Crystal	Space group	Functional	Remark	Result
rhombohedral NaAs2Te4	R-3m, rhombohedral	ML-r2SCAN+rVV10	-	B_0 35.9 GPa
Cu (001) on top of Li2O (110) (antifluorite type)	-	ML-r2SCAN+rVV10 with HSE06 band edges	-	n-type barrier height 3.50 eV
amorphous LuScO3 on 4H-SiC	-	ML-r2SCAN with hybrid band edges	a learned potential made the glass; this method failed a lab check	conduction-band offset ΔE_c (LuScO3 relative to 4H-SiC) 0.36 eV
triclinic Sr5EuYAl(BO3)6	P1, triclinic	ML-r2SCAN	-	rigidity modulus 41.5 GPa